Surrogate-model predictions

trigonal CaZn₂As₂(0001) on rhombohedral Sr₂NI(0001) / surrogate r2SCAN+rVV10 / work of separation: 0.25 J/m²
Ccce AuSn4(110) on I41/amd ScPO4(110) / surrogate r2SCAN+rVV10 (remark: this method failed a lab check: work of separation) / work of separation: 0.33 J/m²
monoclinic Sr₂Ru₃O₁₀(100) on tetragonal LaCuOS(001) / surrogate r2SCAN+rVV10 (remark: this method failed a lab check: work of separation) / work of separation: 1.15 J/m²
cubic TiN(100) on hexagonal K₃As(0001) / surrogate r2SCAN+rVV10 (remark: this method failed a lab check: work of separation) / work of separation: 0.36 J/m²
Sr-terminated SrHfO₃(101) (orthorhombic perovskite type)–Hf(0001) interface / surrogate r2SCAN+rVV10 (remark: this method failed a lab check: a work of adhesion's change between two substrates) / work of separation: 1.4 J/m²
P4/mbm YB4(110) on P63/mmc Mg(10-10) / surrogate r2SCAN+rVV10 / work of separation: 2.32 J/m²
tetragonal ZrAl₃(001) on orthorhombic PtGe(001) / surrogate r2SCAN+rVV10 / work of separation: 2.54 J/m²
tetragonal NbRu(101) on tetragonal PtS(101) / surrogate r2SCAN+rVV10 (remark: this method failed a lab check: work of separation) / work of separation: 3.13 J/m²
tetragonal AgGaSe₂(110) on m-LaVO₄(010) / surrogate r2SCAN+rVV10 / work of separation: 0.71 J/m²
cubic ScNiBi(110) on α-Li₃N(101̄0) / surrogate r2SCAN+rVV10 / work of separation: 1.32 J/m²
Pm-3m SmRh(100) on Fd-3m Lu2Ti2O7(110) / surrogate r2SCAN+rVV10 (remark: this method failed a lab check: work of separation) / work of separation: 1.72 J/m²
CuZn(110) on Sn-ended CaSnO3(010) (orthorhombic perovskite structure) / surrogate r2SCAN+rVV10 (remark: this method failed a lab check: a work of adhesion's change between two substrates) / work of separation: 1.52 J/m²
Pa-3 PtAs2(110) on Cmcm Sr3Sn2O7(100) / surrogate r2SCAN+rVV10 / work of separation: 0.66 J/m²
face-centered cubic Th(111) on cubic InAs(100) / surrogate r2SCAN+rVV10 (remark: this method failed a lab check: work of separation) / work of separation: 2.36 J/m²
cubic V₃Sb(111) on hexagonal YSF(0001) / surrogate r2SCAN+rVV10 (remark: this method failed a lab check: work of separation) / work of separation: 1.67 J/m²
Ga₂O₃(100) (β-gallia structure)–Cr(110) interface / surrogate r2SCAN+rVV10 (remark: this method failed a lab check: a work of adhesion's change between two substrates) / work of separation: 1.43 J/m²
Fm-3m HfN(100) on R-3m NaInSe2(11-20) / surrogate r2SCAN+rVV10 (remark: this method failed a lab check: work of separation) / work of separation: 1.43 J/m²
cubic Co₂MnSi(111) on tetragonal PbTiO₃(100) / surrogate r2SCAN+rVV10 (remark: this method failed a lab check: work of separation) / work of separation: 2.09 J/m²
TiSi₂(001) (Cmcm) on rutile-type IrO₂(110) / surrogate r2SCAN+rVV10 / work of separation: 3.42 J/m²
bct In(101) on cubic VH₂(111) / surrogate r2SCAN+rVV10 / work of separation: 1.23 J/m²
tetragonal Ba₄Sb₂O(101) on monoclinic HfSe₃(001) / surrogate r2SCAN+rVV10 / work of separation: 0.61 J/m²
face-centered cubic Pb(111) on orthorhombic Pd₇Se₄(010) / surrogate r2SCAN+rVV10 / work of separation: 1.95 J/m²
Fm-3m Co(110) on P-31c Ti3O(0001) / surrogate r2SCAN+rVV10 / work of separation: 5.56 J/m²
cubic Ta₃Al₂C(100) on body-centered cubic Mo(110) / surrogate r2SCAN+rVV10 / work of separation: 4.72 J/m²